# A fitted model's guesses for possibly hypothetical materials

tungsten diselenide (0001) [P63/mmc]/HZO(001) [P21] [ferroelectric hafnia (100)]
functional: ML-r²SCAN+rVV10
remark: this method failed a lab check
work of separation: 0.36 J/m²

Zn0.43Si0.43Y0.14O1.128N0.248 glass
functional: an ML model of a learned potential
density: 3.66 g/cm³

HfGa7Ag7O16 [Pma2]
functional: ML-GW (G0W0 from r²SCAN)
estimated band gap: 2.13 eV

AlAs4In7Sb4 [P2]
functional: ML-r²SCAN+rVV10
formation energy: -0.28 eV per atom

SrIrNbO5 [C2/c]
functional: ML-r²SCAN+U
estimated band gap: 0.86 eV

scandium trialuminide/zinc oxide (0001) contact
functional: ML-r²SCAN with HSE06 band edges
remark: this method failed a lab check
electron barrier: -0.62 eV

CeCl7Rb3 [Cm]
functional: ML-r²SCAN+rVV10
hole mass: 8.9 m_e

Cr [Im-3m], single strontium impurity atom
functional: ML-r2SCAN
heat of solution from its element: 5.48 eV

interface of Sr0.5Pb0.5Zr0.75Hf0.25O3 with KTa0.5Nb0.5O3, pseudomorphic on KTaO3(001)
functional: an ML model of a dielectric-dependent hybrid + SOC
remark: this method failed a lab check
hole barrier from the first layer into the second: 0.94 eV

As12Ge13S75 glass
functional: ML-r²SCAN+D3
remark: a learned potential made the glass
estimated gap without tail states: 2.36 eV

C6H9KO8 [P21]
functional: ML-r²SCAN+rVV10 and HSE06
static dielectric constant: 4.27

niobium arsenide (001) [I41md]/cadmium selenide (100) [F-43m]
functional: ML-r²SCAN+rVV10 with HSE06 band edges
remark: this method failed a lab check
electron barrier: 0.17 eV

C15H8BrCl2FO [Pc]
functional: ML-r²SCAN+rVV10
bulk modulus: 11.9 GPa

Ag2CdSe3SiTe [Cm], substitutional Li impurity at the Cd site
functional: ML-HSE06
remark: further charges may be stable
transition level above valence band (+1/0): 0.01 eV

AlCoIrZr [F-43m]
functional: ML-r2SCAN
estimated band gap: 0.00 eV

Zr3CBi [Cmmm], (131) surface
functional: ML-r²SCAN+rVV10
work function: 3.60 eV

GaNa2Sb9Si2Tl2 [P-4m2]
functional: ML-r²SCAN+rVV10
formation energy: -0.09 eV per atom

Cu14O2Si3Ti [P-6m2], (11-22)-oriented surface
functional: ML-RPBE
adsorption energy of CO by RPBE: -1.00 eV

RbMnCl3·2H2O [P-1]
functional: ML-r²SCAN+U and HSE06
static dielectric constant: 6.7

59MgO–15.6Al2O3–13.9SiO2–11.6TiO2 glass (mol%)
functional: ML-HSE06
remark: a learned potential made the glass
estimated gap with tail states: 4.73 eV

N2SiSn [R3m], N self-interstitial
functional: ML-r²SCAN+rVV10 with HSE06 band edges
remark: further charges may be stable
transition level above valence band (0/-1): 0.53 eV

FFeNaO4 [C2/m]
functional: ML-r2SCAN
estimated band gap: 1.10 eV

Pd3Sn [Cm]
functional: ML-r2SCAN
remark: without LO-TO splitting
highest zone-center phonon frequency: 196 cm⁻¹

In2O6Zn3 [I4/mmm], interstitial Zn (Zn_i) diffusion, ion charge: 2, path: the easiest
functional: ML-HSE06 on a learned potential's paths
migration barrier: 0.62 eV